Estimated by a model fitted to DFT

Compound	Method	Remark	Result
MgB2 (10-11) covered by SrHg (110)	ML-r²SCAN+rVV10	-	work of interfacial separation 1.6 J/m^2
Fd-3m Bi2Ir2O7(110) on P4/nmm ZrS(001)	ML-r²SCAN+rVV10	-	work of interfacial separation 1.9 J/m^2
Al (110) covered by LaH2 (110)	ML-r²SCAN+rVV10	-	work of interfacial separation 1.4 J/m^2
Fm-3m VN(100) on Cc Cu2GeS3(010)	ML-r²SCAN+rVV10	this method failed a lab check: work of separation	work of interfacial separation 1 J/m^2
Immm K2PtS2(011) on I4/mmm Pr2O2Te(101)	ML-r²SCAN+rVV10	-	work of interfacial separation 0.6 J/m^2
TiPtGe (100) covered by TiC (100)	ML-r²SCAN+rVV10	this method failed a lab check: work of separation	work of interfacial separation 1.7 J/m^2
interface between Be (0001) and N-ended ε-TaN-type TaN (11−21)	ML-r²SCAN+rVV10	this method has passed no lab check, and failed one on pairs that react	work of separation (WoS) 2.7 J/m^2
Pm-3m NbO(100) on Fmmm Rb2P3(111)	ML-r²SCAN+rVV10	this method failed a lab check: work of separation	work of interfacial separation 1.1 J/m^2
interface between Ca (111) and Sr2TiO4 (001)	ML-r²SCAN+rVV10	this method failed a lab check: a work of adhesion's change between two substrates	work of separation (WoS) 0.9 J/m^2
CeO2 (111) covered by PtAl (111)	ML-r²SCAN+rVV10	this method failed a lab check: work of separation	work of interfacial separation 1.8 J/m^2
Im-3m W(100) on I4/m Ti4O5(100)	ML-r²SCAN+rVV10	-	work of interfacial separation 3.8 J/m^2
Hf (10-11) covered by NiSi2 (111)	ML-r²SCAN+rVV10	-	work of interfacial separation 3.8 J/m^2
Na3P (0001) covered by SrAg5 (0001)	ML-r²SCAN+rVV10	this method failed a lab check: work of separation	work of interfacial separation 0.9 J/m^2
Im-3m W(100) on Cmcm Zr3AlN(010)	ML-r²SCAN+rVV10	-	work of interfacial separation 5 J/m^2
P-3m1 SrMg2As2(10-11) on P42/n Ag4SiO4(111)	ML-r²SCAN+rVV10	-	work of interfacial separation 1.5 J/m^2
BaO (100) covered by MoP (0001)	ML-r²SCAN+rVV10	this method failed a lab check: work of separation	work of interfacial separation 1.4 J/m^2